{"compound": "Co8FeZnMgAs", "space_group": "C2/m", "method": "ML-r2SCAN, from the Fermi surface", "average unscreened plasma frequency [eV]": 4.1}
{"compound": "V5Si5Sb2As3", "space_group": "Pnma", "method": "ML-r²SCAN", "plasma frequency [eV]": 1.5}
{"compound": "Zn6Ce6N", "space_group": "Fd-3m", "method": "ML-r²SCAN", "plasma frequency [eV]": 1.4}
{"compound": "Cu2RhSc", "space_group": "F-43m", "method": "ML-r²SCAN", "plasma frequency [eV]": 4.7}
{"compound": "CaGa2Si2", "space_group": "P-3m1", "method": "ML-r²SCAN", "plasma frequency [eV]": 2.6}
{"compound": "FeLa3Ge", "space_group": "Pmma", "method": "ML-r2SCAN+rVV10", "plasma frequency [eV]": 2.1}
{"compound": "Pb2Ag12CoSrSe7", "space_group": "P2/m", "method": "ML-r2SCAN+rVV10", "plasma frequency [eV]": 0.9}
{"compound": "TmVMn4", "space_group": "P-3m1", "method": "ML-r²SCAN", "plasma frequency [eV]": 2.1}